Wherever a method is named below, the value is a machine-learned estimate of what it would give, not a calculation or measurement. Some random noise has been added.

The value we adopt for the surrogate HSE06 pair binding energy (energy of the isolated neutral defects minus that of the neutral pair) of B at a site normally held by In directly beside a single Cu interstitial in InP (F-43m) is about 0.41 eV.
The defect-defect binding energy for one Al atom in place of a host Mg atom and an interstitial O atom side by side in MgO (remark: all defects neutral), according to surrogate HSE06, is 4.3 eV.
Surrogate r2SCAN best-site segregation energy (interface minus semiconductor interior) for a substitutional As atom at the interface of Ba on Si(001) (remark: an idealized interface): about -0.9 eV.
Estimated pair binding energy (energy of the isolated neutral defects minus that of the neutral pair) for ZnSe with a vacancy left by a missing Se atom sitting right next to Si occupying one Zn site (surrogate HSE06): 2.0 eV.
We report the surrogate r2SCAN+rVV10 relaxed separation work for In(101) bonded to ZnO(11-20) (wurtzite structure) with a sheet density of 6.9e14 S atoms per cm² in between (remark: this method failed a lab check: a work of adhesion's change between two substrates) as about 1.1 J/m².
In the case of the Mg_Cd substitutional defect with a vacancy left by a missing Cd atom as its nearest neighbour in zinc-blende CdTe, the association energy (energy released on pairing, with all species neutral) from surrogate HSE06 is 0.0 eV.
At the surrogate HSE06 level, the overall binding energy for a vacancy decorated with three Sn and one Te on adjacent substitutional sites in Si (Fd-3m) (remark: all defects neutral) is 5.2 eV.
According to surrogate r2SCAN+rVV10, the relaxed work of separation (impurity left on the energetically preferred surface) for TiSi(110) (FeB structure) coated with Rh(111), with 8.1e14 atoms/cm² of F at the boundary (remark: this method has passed no lab check, and failed one on pairs that react) equals 2.7 J/m2.
In the surrogate r2SCAN description of the Sc_i defect at the Ge(001) face beneath a layer of Nb3Au2 (remark: an idealized interface), the best-site segregation energy (interface minus semiconductor interior) is about -2.3 eV.
Our surrogate r2SCAN+rVV10 estimate of the work of separation (relaxed, with the impurity staying on whichever surface gives the lower energy) for the Al(001)/C40-type TaSi2(11-21) stack with O at a coverage of 0.13 ML between the layers (remark: this method has passed no lab check, and failed one on pairs that react) is 2.2 J/m2.
